Estimates from a network trained on simulations for materials that may not exist (not first-principles results)

[ML-HSE06 + spin-orbit coupling] MgS0.3125Se0.6875/GaAs0.9375P0.0625 on Al0.4375Ga0.5625As0.625Sb0.375(110) (remark: this method failed a lab check): hole barrier from the first layer into the second = -2.11 eV
[ML-HSE06 + spin-orbit coupling] Mg0.3125Hg0.6875Te/Mg0.125Cd0.875Te interface, pseudomorphic on CdTe(110) (remark: this method failed a lab check): hole barrier from the first layer into the second = 0.24 eV